Surrogate-model predictions

Crystal, Space group, Case, Method, Remark, Result
wurtzite AlN, -, iron-for-aluminum substitution complexed with a zinc-for-aluminum substitution, ML-DFT-HSE06, shallow levels aren't counted, transition level above valence band (+1/0) 0.23 eV
beta-Ga2O3, C2/m, barium-for-gallium substitution complexed with a titanium-for-gallium substitution, ML-estimated DFT-HSE06, shallow levels aren't counted, transition level above valence band (+1/0) 0.93 eV
θ-Al2O3, C2/m, calcium-for-aluminum substitution complexed with a scandium-for-aluminum substitution, ML-estimated DFT-HSE06, shallow levels aren't counted, transition level above valence band (+1/0) 0.47 eV
InGaZnO4, P2/m, "Hf on Ga's site next to Te on O's site, an ordered alloy", estimated DFT-HSE06, shallow levels aren't counted, transition level above valence band (+5/+3) 0.13 eV
diamond cubic Si, -, substitutional gold atom complexed with interstitial cobalt, ML-DFT-HSE06, shallow levels aren't counted, transition level above valence band (0/-1) 0.76 eV
monoclinic HfO2, P21/c, phosphorus-for-hafnium substitution complexed with interstitial sodium, ML-estimated DFT-HSE06, shallow levels aren't counted, transition level above valence band (0/-2) 4.64 eV
zinc-blende GaAs, F-43m, Cu on Ga's site next to Mg on Ga's site, ML-DFT-HSE06, shallow levels aren't counted, transition level above valence band (-1/-2) 0.43 eV
GaSb-I, -, silver-for-gallium substitution complexed with interstitial sodium, ML-predicted DFT-HSE06, shallow levels aren't counted, transition level above valence band (0/-1) 0.06 eV
antiferrodistortive SrTiO3, -, magnesium-for-titanium substitution complexed with a tungsten-for-strontium substitution, estimated DFT-HSE06, shallow levels aren't counted, transition level above valence band (+2/+1) 1.94 eV
rutile TiO2, P42/mnm, magnesium-for-titanium substitution complexed with interstitial nickel, ML-estimated DFT-HSE06, shallow levels aren't counted, transition level above valence band (-1/-2) 2.89 eV
zircon-type HfSiO4, -, molybdenum-for-silicon substitution complexed with a strontium-for-hafnium substitution, ML-estimated DFT-HSE06, shallow levels aren't counted, transition level above valence band (-1/-2) 4.42 eV
rock-salt MgO, -, phosphorus-for-magnesium substitution complexed with a tin-for-magnesium substitution, ML-estimated DFT-HSE06, shallow levels aren't counted, transition level above valence band (+1/0) 4.98 eV
2H-MoS2, P63/mmc, Cl on S's site next to Si on Mo's site, estimated DFT-HSE06, shallow levels aren't counted, transition level above valence band (0/-1) 0.26 eV
4H-SiC, P63mc, bismuth-for-silicon substitution complexed with a phosphorus-for-silicon substitution, surrogate DFT-HSE06, shallow levels aren't counted, transition level above valence band (+2/0) 1.95 eV
hexagonal La2O3, P-3m1, beryllium-for-lanthanum substitution complexed with a zirconium-for-lanthanum substitution, ML-DFT-HSE06, shallow levels aren't counted, transition level above valence band (+3/+2) 0.31 eV
cubic Y2O3, Ia-3, interstitial H next to interstitial N, estimated DFT-HSE06, shallow levels aren't counted, transition level above valence band (0/-1) 3.58 eV
rhombohedral perovskite LaAlO3, -, molybdenum-for-aluminum substitution complexed with a rhenium-for-lanthanum substitution, ML-DFT-HSE06, shallow levels aren't counted, transition level above valence band (+5/+4) 1.97 eV
c-In2O3, -, sulfur-for-oxygen substitution complexed with a selenium-for-oxygen substitution, estimated DFT-HSE06, shallow levels aren't counted, transition level above valence band (+2/0) 1.76 eV
quartz (SiO2), P3221, carbon-for-silicon substitution complexed with a rhenium-for-silicon substitution, estimated DFT-HSE06, shallow levels aren't counted, transition level above valence band (-1/-2) 7.41 eV
monoclinic ZrO2, -, boron-for-zirconium substitution complexed with a strontium-for-zirconium substitution, ML-predicted DFT-HSE06, shallow levels aren't counted, transition level above valence band (-1/-3) 1.98 eV
2H-WSe2, -, silver-for-tungsten substitution complexed with a carbon-for-selenium substitution, ML-estimated DFT-HSE06, shallow levels aren't counted, transition level above valence band (-1/-2) 1.03 eV
wurtzite GaN, P63mc, tantalum-for-gallium substitution complexed with a tungsten-for-gallium substitution, estimated DFT-HSE06, shallow levels aren't counted, transition level above valence band (+3/+2) 1.79 eV
wurtzite ZnO, P63mc, arsenic-for-oxygen substitution complexed with a lithium-for-zinc substitution, surrogate DFT-HSE06, shallow levels aren't counted, transition level above valence band (0/-1) 1.68 eV
diamond (C), -, substitutional platinum atom complexed with interstitial fluorine, ML-DFT-HSE06, shallow levels aren't counted, transition level above valence band (-2/-3) 5.05 eV
alpha-quartz GeO2, P3121, strontium-for-germanium substitution complexed with a zirconium-for-germanium substitution, surrogate DFT-HSE06, shallow levels aren't counted, transition level above valence band (+2/+1) 0.77 eV
rutile SnO2, P42/mnm, Nb on Sn's site next to Sr on Sn's site, ML-estimated DFT-HSE06, shallow levels aren't counted, transition level above valence band (+1/0) 0.51 eV
BN, F-43m, antisite nitrogen on the boron sublattice complexed with a nitrogen monovacancy, estimated DFT-HSE06, shallow levels aren't counted, transition level above valence band (-1/-2) 5.33 eV
sinoite (Si2N2O), -, zinc-for-silicon substitution complexed with interstitial carbon, surrogate DFT-HSE06, shallow levels aren't counted, transition level above valence band (0/-1) 2.51 eV